compound  space group  case  theory  remark  result
AsN9Se  P21/c  (021) surface  ML-r²SCAN+rVV10  -  specific surface energy 0.16 J m-2
Fm-3m Rb2Te(111) on Cmcm KCuO2(110)  -  -  ML-r²SCAN+rVV10  this method failed a lab check  W_sep 0.31 J m-2
PbTiO3/La0.5Y0.5ScO3 heterojunction grown on NdGaO3(001)  -  -  an ML model of a dielectric-dependent hybrid + spin-orbit coupling  this method failed a lab check  hole barrier from PbTiO3 into La0.5Y0.5ScO3 1.12 eV
LaLuO3/La0.5Bi0.5ScO3 heterojunction grown on PbSn0.75Ti0.25O3(001)  -  -  an ML model of a dielectric-dependent hybrid + spin-orbit coupling  this method failed a lab check  hole barrier from LaLuO3 into La0.5Bi0.5ScO3 -0.25 eV
amorphous Hf0.62Nb0.22Si0.13Al0.03O2.1  -  -  ML-r²SCAN+rVV10  a learned potential made the glass  E-modulus 117 GPa
Al(111) bonded to Si2N2O(010)  -  -  ML-r²SCAN+rVV10 with HSE06 band edges  -  electron barrier height 3.78 eV
Ca2CoF6  No. 136  -  ML-r²SCAN+U, with HSE06's ε∞  -  static dielectric constant κ 6.23
La2SSe2  Pnma  (101) surface, from the bulk band edges  ML-r²SCAN+rVV10  -  ionization energy 5.68 eV